Properties predicted by machine learning for real and hypothetical materials (not first-principles results).

When tetragonal NiRuSi in P4/nmm is calculated with ML-GGA-PBEsol, the ρ(300 K) is 33.1 μΩ·cm.

When amorphous As33Si10Ge1Sn56 is calculated with ML-r2SCAN with HSE06's shift (remark: a learned potential made the glass; this method failed a lab check), the predicted Tauc band gap is 0.30 eV.

We ran ML-r2SCAN+rVV10 on the (101) surface of Rb2AgI3 in Pnma (from the bulk band edges) and found that its E_vac − E_VBM is 5.32 eV.

When the Zn0.4375Cd0.5625Se–MgSe heterointerface on a (110) In0.5Ga0.5As substrate is calculated with ML-HSE06 + spin-orbit coupling (remark: this method failed a lab check), the band offset CBM(second layer) − CBM(first layer) is 1.00 eV.